Estimates, from a fitted model

For each compound: ML-estimated electron work function [eV]; ML-estimated average atomic volume [Å³/atom]; ML-estimated modulus of compression [GPa]; ML-estimated thermal conductivity [W/(m K)]; ML-estimated θ_D [K]
Zr8Nb3Ga6: 4.0 19.29 120 12 325
Ti0.9Zr0.1C0.96: 4.3 10.84 240 34 883
F: 6.5 15.15 4.0 2.3 157
CsCrSe2 (space group R-3m): 3.9 26.1 46 1.3 221
Nb0.99Ti0.01: 4.3 18.12 170 42 269
Nd2Fe12As7: 3.8 14.47 120 2.8 326
BaIZr: 2.4 35.6 27 2.0 146
RbSb3Te5: 4.5 34.9 25 0.66 151